Predictions of a model fitted to DFT for real and hypothetical materials (not first-principles results)

formula & space group & method & spin polarization P of the electric current [%] \\
\hline
Mn9Si5Os6 & P3m1 & ML-r²SCAN & -3 \\
Sc$_3$Co$_8$Ca & R3m, rhombohedral & ML-r²SCAN & 45 \\
UCuGa$_2$ & I4/mmm, tetragonal & ML-r²SCAN & -29 \\
Ir$_5$GaAl$_4$ & P4/mmm, tetragonal & ML-r²SCAN & 6 \\
MnIn$_2$Al$_6$ & P-62m, hexagonal & ML-r²SCAN & 21 \\
BaCo$_4$CuAs$_2$P$_2$ & P-3m1, trigonal & ML-r²SCAN & 25 \\
La$_3$AuCu$_2$ & P4/mmm, tetragonal & ML-r²SCAN & -8 \\
Mn$_6$GaSb$_2$ & P-62m, hexagonal & ML-r2SCAN+rVV10 & 46 \\
Y2Ni3RhGa4 & P-4m2 & ML-r²SCAN & 11 \\
La3FeAl4 & C2/m & ML-r²SCAN & 11 \\
GdAuAs$_2$ & Cmce, orthorhombic & ML-r²SCAN & -4 \\
V3Cr13 & Amm2 & ML-r²SCAN & 1 \\
Sr$_4$IrAsTe$_2$ & P2/m, monoclinic & ML-r2SCAN+rVV10 & -15 \\
Sr$_4$YRe$_2$O$_{12}$ & R-3m, rhombohedral & ML-r²SCAN & 100 \\
Sc12Ni5Bi & Immm & ML-r²SCAN & -1 \\
HfVCo & Cmcm, orthorhombic & ML-r²SCAN & 8 \\